Estimates, from a fitted model

# ML-estimated lattice parameter c [Å]; ML-estimated modulus of rigidity [GPa]; ML-estimated Debye temperature θ_D [kelvin]; ML-estimated bulk modulus [GPa]
YO1.67Si0.33 (P6/mmm) 7.91, 68, 490, 140
NbN₀.₆Ta₀.₄ (I4₁md, tetragonal) 7.58, 130, 420, 260
manganese aluminum silicide (Mn₃Al₉.₉Si₀.₁) (P6₃/mmc, hexagonal) 6.78, 66, 520, 110
Ta₂P₀.₇Sn₀.₃C (P6₃/mmc, hexagonal) 14.75, 120, 390, 244
Cs₂SnAs₂O₈ (I4₁/amd, tetragonal) 13.39, 24, 280, 43.1
Sr₃Ru₂ClO₉ (P6₃/mmc, hexagonal) 13.54, 34, 330, 87
potassium lithium fluoride (KLiF₃) (I4/mcm, tetragonal) 9.21, 13, 320, 32.0
cesium holmium oxide (CsHoO₂) (R3̄m, rhombohedral) 19.49, 47, 300, 87
Cl₂Ni₆O₁₂Te₃ (P4₂/mbc, tetragonal) 11.06, 37, 350, 71
hafnium molybdenum oxide (Hf₁.₁₇Mo₀.₈₃O) (P6̄2m, hexagonal) 6.02, 110, 380, 218
cesium samarium selenide (CsSmSe₂) (R3̄m, rhombohedral) 25.62, 22, 200, 37.3
cesium silver zinc chloride (Cs₂.₉₂Ag₀.₀₈ZnCl₅) (I4/mcm, tetragonal) 16.50, 6.5, 140, 13.0
YAl4Si2Ir (R-3m) 24.69, 65, 440, 112
hafnium niobium boride (Hf₃Nb₂B₃) (P6₃/mcm, hexagonal) 4.220, 140, 470, 201
Fe₂(SO₃)₃ (P6₃/m, hexagonal) 8.49, 23, 370, 36.6
K₃Si₂FeO₇ (P6₃/mcm, hexagonal) 8.66, 30, 430, 66